Formula, Functional, Remark, Work of separation [J/m²]
Pt (111)/TaN (110) (rock salt type) interface, ML-r²SCAN+rVV10, this method failed a lab check, 4.77